Estimates, from a fitted model

# ML-estimated bulk modulus [GPa]
TiCa₂GeC 76
Ni₂Mo₃C₀.₈N₀.₂ 323
AuBe₂Pd₃ 180
PtH 215
Zn₂Rb₂GeO₅ 67
CeP2Ru2 116
O3C 7.4
HgRb₂I₄ 9.5
TaLi₇N₄ 79
LaOs4Bi12 81
YSi₁.₆₃Ge₀.₀₄ 89
TlPbCl3 23.7
TbLa2 31.4
CdGe₀.₆Si₀.₄P₂ 83
Rb0.231Na0.099V2O5 65
ClH₄NO₆Ta₄ 106
Al₆P 81
AlH6N3 24.7
K₈GeSb₄ 17.1
Al₀.₈Co₅.₈₁₄₄Fe₀.₅₀₅₆W₀.₈₈ 217
Eu₇Cr₄O₁₂ 132
Zn₀.₀₆Co₀.₉₄H₄Cl₂O₂ (C2/m, No. 12) 25.2
Bi₀.₈₂P₁.₁₈Se₃ 29.5
SnSi₃Te₄ (R3m, No. 160) 31.4